# A fitted model's guesses for materials that may not exist (not first-principles results)

Q: What does ML-r2SCAN+rVV10 give for Fm-3m Pt(110) on P-3m1 Ba3MgNb2O9(11-20) (remark: this method failed a lab check)?
A: The work of separation is 1.5 J/m².

Task: estimate the ML-r2SCAN+rVV10 result for P-31c Ti6O(0001)/I4/mmm Ca2ZnN2(001) (remark: this method failed a lab check).
Answer: work of separation 2.6 J/m²